TmPt2Si2 in P4/nmm, (112) surface / ML-r²SCAN / r²SCAN adsorption energy of O: -1.63 eV